Machine-learning estimates, not calculations

According to ML-estimated r2SCAN+rVV10, monoclinic YTaO4(010) on a cubic Li2S(111) substrate has an ideal work of separation (W_sep) of 0.74 J m⁻².
At the ML-estimated r2SCAN+rVV10 level, trigonal Sc2C(01-11) on a rhombohedral RbHoS2(10-11) substrate (remark: this method failed a lab check: work of separation) shows an ideal work of separation (W_sep) of 1.21 J m⁻².
According to ML-estimated r2SCAN+rVV10, ilmenite-type CaSnO3(01-12) on a hexagonal MoSe2(0001) substrate has an ideal work of separation (W_sep) of 0.44 J m⁻².
According to ML-estimated r2SCAN+rVV10, Pm-3m Rb3AuO(110) on P-43m Cu3NbSe4(110) has an ideal work of separation (W_sep) of 1.29 J m⁻².
At the ML-estimated r2SCAN+rVV10 level, a Sb(0001) coating on TiC(001) (remark: this method has passed no lab check, and failed one on pairs that react) shows a separation work of 0.7 J m⁻².
According to ML-estimated r2SCAN+rVV10, ZrSi2-type HfGe2(001) on an orthorhombic perovskite NaMgF3(101) substrate (remark: this method failed a lab check: work of separation) has an ideal work of separation (W_sep) of 0.89 J m⁻².
At the ML-estimated r2SCAN+rVV10 level, zircon-type YVO4(100) on a cubic Cs2PtCl6(111) substrate shows an ideal work of separation (W_sep) of 0.38 J m⁻².
According to ML-estimated r2SCAN+rVV10, fcc Ac(110) on a tetragonal ZnGeAs2(101) substrate (remark: this method failed a lab check: work of separation) has an ideal work of separation (W_sep) of 2.06 J m⁻².
At the ML-estimated r2SCAN+rVV10 level, oP10-CrB4(001) on an α-V3S(101) substrate shows an ideal work of separation (W_sep) of 4.46 J m⁻².
At the ML-estimated r2SCAN+rVV10 level, hexagonal Ru(10-11) on a cubic GeTe(111) substrate (remark: this method failed a lab check: work of separation) shows an ideal work of separation (W_sep) of 2.78 J m⁻².
According to ML-estimated r2SCAN+rVV10, Fm-3m Pb(100) on Fm-3m TiC(100) has an ideal work of separation (W_sep) of 1.21 J m⁻².
According to ML-estimated r2SCAN+rVV10, Pnma PtSi(100) on Fm-3m Rh(100) has an ideal work of separation (W_sep) of 4.3 J m⁻².
According to ML-estimated r2SCAN+rVV10, trigonal TiTe2(0001) on a monoclinic NbSe3(001) substrate has an ideal work of separation (W_sep) of 0.31 J m⁻².
At the ML-estimated r2SCAN+rVV10 level, tetragonal CoSn2(101) on a tetragonal Ba2OTe(001) substrate (remark: this method failed a lab check: work of separation) shows an ideal work of separation (W_sep) of 0.43 J m⁻².
According to ML-estimated r2SCAN+rVV10, pyrite-type PdAs2(100) on a fluorite-type HgF2(100) substrate (remark: this method failed a lab check: work of separation) has an ideal work of separation (W_sep) of 1.61 J m⁻².
At the ML-estimated r2SCAN+rVV10 level, trigonal Sc2C(01-11) on a trigonal Pr2O2Se(01-11) substrate (remark: this method failed a lab check: work of separation) shows an ideal work of separation (W_sep) of 1.54 J m⁻².
According to ML-estimated r2SCAN+rVV10, monoclinic TaSe3(001) on a cubic V3Sb(110) substrate has an ideal work of separation (W_sep) of 3.26 J m⁻².
At the ML-estimated r2SCAN+rVV10 level, tetragonal CuAu(001) on a hexagonal AlN(10-10) substrate (remark: this method failed a lab check: work of separation) shows an ideal work of separation (W_sep) of 2.3 J m⁻².
At the ML-estimated r2SCAN+rVV10 level, Fm-3m NiSi2(110) on Cmcm NiB(111) shows an ideal work of separation (W_sep) of 2.56 J m⁻².
According to ML-estimated r2SCAN+rVV10, monoclinic TaSb2(20-1) on an orthorhombic CaCl2(010) substrate (remark: this method failed a lab check: work of separation) has an ideal work of separation (W_sep) of 0.2 J m⁻².
According to ML-estimated r2SCAN+rVV10, tetragonal Ti5Se4(100) on a hexagonal LaZn5(0001) substrate has an ideal work of separation (W_sep) of 1.28 J m⁻².
According to ML-estimated r2SCAN+rVV10, perovskite NdRhO3(001) on a chalcopyrite CuBS2(110) substrate has an ideal work of separation (W_sep) of 0.92 J m⁻².
According to ML-estimated r2SCAN+rVV10, orthorhombic PtGe(001) on a monoclinic Al2Ge2O7(11-1) substrate (remark: this method failed a lab check: work of separation) has an ideal work of separation (W_sep) of 0.65 J m⁻².
At the ML-estimated r2SCAN+rVV10 level, Cmcm NbB(111) on Pbam PbZrO3(011) (remark: this method failed a lab check: work of separation) shows an ideal work of separation (W_sep) of 1.89 J m⁻².